Estimates, from a fitted model

For each compound: ML-estimated smallest direct gap [eV]; ML-estimated Debye temperature [K]
Ti4SrCu3Te3O21 = 2.65, 510
SrLu2O4 (space group Pnma) = 5.38, 390
BiSiLi3 = 0.93, 280
LiI0.25Cl0.75 (space group Fm-3m) = 7.01, 300
InCs3Sb2 = 1.21, 110
HgBi2O4 = 2.60, 180
Be3Si0.03N1.97 = 4.30, 1300
MoCuRb2S4 = 2.35, 190
CePSe4 = 1.51, 200
Al2P4O11 = 7.35, 500
Cs2AgBiBr1.53Cl4.47 = 3.21, 150
InClO = 4.83, 240
AgGaSO (space group Cc, monoclinic) = 2.36, 250
CuC3As3 = 2.07, 180
MgTe0.85Se0.15 = 3.22, 200
VNbSe5 (space group Pnma, orthorhombic) = 0.47, 210
CdGe4S4 = 2.15, 240
YbCsP2S8 = 1.76, 190
Bi2BaSe4 = 1.05, 170
W2DyPbO8 = 4.07, 300
Ga2CoSe4 = 1.63, 240
Ga2H15PC6Se = 4.41, 230